Crystal & Symmetry & Functional & Remark & Result \\
\hline
(1 1 0)-oriented cubic Bi12PbO20 surface & I23, #197 & ML-r²SCAN & - & γ_surf 0.5 J m⁻² \\
bilayer Mg2Tl2Se5 & - & ML-r²SCAN+rVV10 & this method failed a lab check & W_sep 0.28 J m⁻² \\
Ni4Sn & I4/m & ML-r²SCAN+rVV10 & - & shear modulus 64 GPa \\
monoclinic CsKGeSe2S & C2/m, #12 & ML-r²SCAN+rVV10 & - & hole eff. mass 2.1 mₑ \\